Surrogate-model predictions

Within surrogate r2SCAN+rVV10, Ca(111) on Na2O(111) (antifluorite structure) (remark: this method failed a lab check: a work of adhesion's change between two substrates) is found to have an interfacial cleavage energy of 0.43 J/m2.
Within surrogate r2SCAN+rVV10, the ScPt(111)/rhombohedral MoS2(0001) interface (remark: this method failed a lab check: work of separation) is found to have a work of separation (WoS) of 1.35 J/m2.
Within surrogate r2SCAN+rVV10, the Cu2S(102)/ZrSe2(0001) interface is found to have a work of separation (WoS) of 0.58 J/m2.
Within surrogate r2SCAN+rVV10, the Hf2Si(001)/NaI(110) interface (remark: this method failed a lab check: work of separation) is found to have a work of separation (WoS) of 0.84 J/m2.
Within surrogate r2SCAN+rVV10, Pt(001) on top of molybdenum disilicide-structured MoSi2(001) (remark: this method has passed no lab check, and failed one on pairs that react) is found to have an interfacial cleavage energy of 5.25 J/m2.
Within surrogate r2SCAN+rVV10, the LiO(11-20)/AlP(110) interface is found to have a work of separation (WoS) of 1.49 J/m2.
Within surrogate r2SCAN+rVV10, the RbI(100)/ZnP2(001) interface is found to have a work of separation (WoS) of 0.47 J/m2.
Cu(001) on B-ended MoB2(0001) (rhombohedral MoB2 structure) was studied in surrogate r2SCAN+rVV10 (remark: this method has passed no lab check, and failed one on pairs that react), where its interfacial cleavage energy equals 3.41 J/m2.
Within surrogate r2SCAN+rVV10, P21/m Pt6Si5(001) on Fd-3m Ti2C(100) is found to have a work of separation (WoS) of 3.49 J/m2.
Within surrogate r2SCAN+rVV10, P-3m1 Sc2C(01-11) on Im-3m W(100) is found to have a work of separation (WoS) of 5.11 J/m2.
the YTaO4(010)/B4C(010) interface was studied in surrogate r2SCAN+rVV10, where its work of separation (WoS) equals 1.73 J/m2.
the PtCoO2(01-12)/TiO(201) interface was studied in surrogate r2SCAN+rVV10, where its work of separation (WoS) equals 2.98 J/m2.
the Rh(111)/CuTe(001) interface was studied in surrogate r2SCAN+rVV10, where its work of separation (WoS) equals 1.76 J/m2.
Within surrogate r2SCAN+rVV10, Fm-3m Ag(100) on Fm-3m CaTe(100) (remark: this method failed a lab check: work of separation) is found to have a work of separation (WoS) of 0.84 J/m2.
Within surrogate r2SCAN+rVV10, the WN(10-12)/Au(100) interface is found to have a work of separation (WoS) of 3.86 J/m2.
Within surrogate r2SCAN+rVV10, the PdCoO2(01-15)/InAs(110) interface (remark: this method failed a lab check: work of separation) is found to have a work of separation (WoS) of 1.67 J/m2.
Pm-3m BaZrO3(100) on Pnma SrSnO3(010) was studied in surrogate r2SCAN+rVV10, where its work of separation (WoS) equals 2.75 J/m2.
the Ba2ZnO3(001)/Cu2GeSe3(010) interface was studied in surrogate r2SCAN+rVV10, where its work of separation (WoS) equals 0.93 J/m2.
Within surrogate r2SCAN+rVV10, the TiIr3(110)/Ca3GeO(121) interface (remark: this method failed a lab check: work of separation) is found to have a work of separation (WoS) of 2.63 J/m2.
Within surrogate r2SCAN+rVV10, Pnnm CuSe2(101) on Cmcm CaPtO3(011) (remark: this method failed a lab check: work of separation) is found to have a work of separation (WoS) of 1.25 J/m2.
Within surrogate r2SCAN+rVV10, Fd-3m ScNi2(111) on P4/mmm NbIr(110) is found to have a work of separation (WoS) of 4.65 J/m2.
the HfGe2(021)/Ba2ZrO4(110) interface was studied in surrogate r2SCAN+rVV10 (remark: this method failed a lab check: work of separation), where its work of separation (WoS) equals 1.02 J/m2.
Within surrogate r2SCAN+rVV10, Sb(0001) on TiO2(100) (rutile structure) (remark: this method failed a lab check: a work of adhesion's change between two substrates) is found to have an interfacial cleavage energy of 0.28 J/m2.
the Ti3AlN(110)/Ni2B(101) interface was studied in surrogate r2SCAN+rVV10, where its work of separation (WoS) equals 4.55 J/m2.
Within surrogate r2SCAN+rVV10, the cubic SrZrO3(100)/ZnAl2Te4(100) interface is found to have a work of separation (WoS) of 0.39 J/m2.
Within surrogate r2SCAN+rVV10, the NiTe2(0001)/AlAs(111)B interface (remark: this method failed a lab check: work of separation) is found to have a work of separation (WoS) of 0.79 J/m2.
the fcc Co(100)/Ag2BaSnS4(001) interface was studied in surrogate r2SCAN+rVV10 (remark: this method failed a lab check: work of separation), where its work of separation (WoS) equals 2.12 J/m2.
Within surrogate r2SCAN+rVV10, R-3m La2GeI2(0001) on I4/mmm Bi2O2Se(101) is found to have a work of separation (WoS) of 0.26 J/m2.
the Ti3AlC(100)/Ta2Si(101) interface was studied in surrogate r2SCAN+rVV10, where its work of separation (WoS) equals 4.19 J/m2.
the ScCl3(0001)/K2SiF6(111) interface was studied in surrogate r2SCAN+rVV10, where its work of separation (WoS) equals 0.17 J/m2.
the Ti3Al(0001)/CoSi2(111) interface was studied in surrogate r2SCAN+rVV10, where its work of separation (WoS) equals 3.99 J/m2.
Ti(0001) on Ca-ended CaZrO3(010) (orthorhombic perovskite structure) was studied in surrogate r2SCAN+rVV10 (remark: this method failed a lab check: a work of adhesion's change between two substrates), where its interfacial cleavage energy equals 1.81 J/m2.